- CuSiTe4 (space group C2/m): ML-r2SCAN+rVV10 plasma frequency 4.98 eV
- Ag2FeSiS4 (space group P-1), (11-2) surface, from the bulk band edges: ML-r²SCAN ionization energy 5.63 eV